Machine-learning estimates (not first-principles results).

MgAl4As4Te [P21], (30-4) surface / ML-DFT (r2SCAN) / E_vac − E_VBM: 5.63 eV
Cd₂ZnMg₃Se₆(101) surface [P2₁] / ML-r2SCAN+rVV10 / E_vac − E_VBM: 6.29 eV
MgCu₂SiSeS₃(010) surface [Pc] / ML-DFT (r2SCAN) / E_vac − E_VBM: 5.25 eV
Ca₂BaGe₃O₉(001) surface [P1̄] / ML-DFT (r2SCAN) / E_vac − E_VBM: 5.87 eV
Nb₂AlCu₃O₆(0001) surface [R3̄m] / ML-DFT (r2SCAN) / E_vac − E_VBM: 4.71 eV
Hg₃Cd₂S₃O₂(010) surface [Cmc2₁] / ML-r2SCAN+rVV10 / E_vac − E_VBM: 5.97 eV
MgCa₅Te₆(001) surface [C2/m] / ML-r2SCAN+rVV10 / E_vac − E_VBM: 5.00 eV
ZnBaS₂(011̄2) surface [P3₁21] / ML-DFT (r2SCAN) / E_vac − E_VBM: 5.25 eV
La₂Sr₃O₆(001) surface [I4/mmm] / ML-r2SCAN+rVV10 / E_vac − E_VBM: 4.27 eV
Be₄ScLa₃K₄S₁₂(001) surface [Imm2] / ML-DFT (r2SCAN) / E_vac − E_VBM: 2.97 eV
ordered Al₀.₅Ga₀.₅As(120) surface [Pna2₁] / ML-r2SCAN+rVV10 / E_vac − E_VBM: 5.37 eV
C14H14AgN5O2 [P2/c], (011) surface / ML-r2SCAN+rVV10 / E_vac − E_VBM: 5.00 eV
Ta₂Cs₄S₁₁(012) surface [Pca2₁] / ML-r2SCAN+rVV10 / E_vac − E_VBM: 4.21 eV
Nb₂Ba₃S₈(112̄0) surface [R3̄] / ML-DFT (r2SCAN) / E_vac − E_VBM: 5.48 eV
Si₄CN₄(001) surface [P2₁] / ML-DFT (r2SCAN) / E_vac − E_VBM: 6.16 eV
SrMg2As2 [P3m1], (11-20) surface / ML-DFT (r2SCAN) / E_vac − E_VBM: 4.24 eV
C18H12Lu2O14 [P-1], (11-2) surface / ML-r2SCAN+U+rVV10 / E_vac − E_VBM: 6.58 eV
Zn2GaO2P [P3m1], (11-20) surface / ML-DFT (r2SCAN) / E_vac − E_VBM: 5.53 eV
SnAgAsS₄(031) surface [Imma] / ML-DFT (r2SCAN) / E_vac − E_VBM: 5.58 eV
PbSn₂O₆(210) surface [Pbcn] / ML-r2SCAN+rVV10 / E_vac − E_VBM: 7.31 eV
ZnCaO₂(031) surface [Pnma] / ML-DFT (r2SCAN) / E_vac − E_VBM: 4.79 eV
ZrAc₂O₅(210) surface [Pnma] / ML-DFT (r2SCAN) / E_vac − E_VBM: 5.58 eV
TlPF₆(100) surface [Pa3̄] / ML-r2SCAN+rVV10 / E_vac − E_VBM: 8.62 eV
Bi₃Ba₄SbO₁₂(101) surface [C2/m] / ML-DFT (r2SCAN) / E_vac − E_VBM: 4.02 eV